Machine-learning estimates, not calculations

cubic ErSb (100)/tetragonal CuBSe₂ (101)
functional: ML-estimated r²SCAN+rVV10
remark: this method failed a lab check: work of separation
interface separation energy: 0.9 J m⁻²

R-3m YOF(01-12) on P-3m1 Er2O2Se(0001)
functional: ML-estimated r²SCAN+rVV10
interface separation energy: 1.9 J m⁻²

I4/mcm Ta5Si3(211) on Im-3m Mo(110)
functional: ML-estimated r²SCAN+rVV10
interface separation energy: 4.9 J m⁻²

Pnma ZrGe(001) on Pm-3m FeNi3(100)
functional: ML-estimated r²SCAN+rVV10
interface separation energy: 3.3 J m⁻²

monoclinic MoO₂ (100)/rhombohedral NaNO₃ (0001)
functional: ML-estimated r²SCAN+rVV10
remark: this method failed a lab check: work of separation
interface separation energy: 0.9 J m⁻²

Pm-3m AuZn(111) on P6/mmm VB2(10-11)
functional: ML-estimated r²SCAN+rVV10
interface separation energy: 2.2 J m⁻²

Pbam Y4C5(010) on Im-3m Mo(100)
functional: ML-estimated r²SCAN+rVV10
interface separation energy: 4 J m⁻²

cubic HfRu (110)/tetragonal TiAl₃ (001)
functional: ML-estimated r²SCAN+rVV10
interface separation energy: 3.8 J m⁻²

cubic Co₂MnSi (111)/tetragonal Nb₃B₂ (100)
functional: ML-estimated r²SCAN+rVV10
interface separation energy: 4.9 J m⁻²

P-3m1 Pr2O2Se(0001) on Fm-3m RbBr(100)
functional: ML-estimated r²SCAN+rVV10
interface separation energy: 0.3 J m⁻²

Li (110)/Al-ended V₂AlC (0001) (211 MAX type) interface
functional: ML-estimated r²SCAN+rVV10
remark: this method has passed no lab check, and failed one on pairs that react
work of interfacial separation per unit area: 1.8 J m⁻²

tetragonal Mo₂B (101)/hexagonal Hf (0001)
functional: ML-estimated r²SCAN+rVV10
interface separation energy: 5.1 J m⁻²

hexagonal Ti₂GaC (0001)/cubic YIr₂ (111)
functional: ML-estimated r²SCAN+rVV10
interface separation energy: 4.1 J m⁻²

SiC (110) [F-43m]/trigonal MgI₂ (0001)
functional: ML-estimated r²SCAN+rVV10
interface separation energy: 0.3 J m⁻²

hexagonal NbN (10-10)/monoclinic NbAs₂ (20-1)
functional: ML-estimated r²SCAN+rVV10
interface separation energy: 1 J m⁻²

cubic MgTe₂ (100)/orthorhombic Ag₂BaSnS₄ (001)
functional: ML-estimated r²SCAN+rVV10
interface separation energy: 0.7 J m⁻²